compound & theory & interfacial energy per unit area (γ_int) [J/m^2] \\
\hline
Pd on SiGe(110) & ML-r2SCAN meta-GGA & -3.67 \\
Ir2P on top of BAs(001) & ML-r2SCAN meta-GGA & 0.84 \\
LaC2 on diamond(111) & ML-r2SCAN meta-GGA & 3.04 \\
TiRh3 on top of GaAs(100) & ML-r2SCAN meta-GGA & 0.38 \\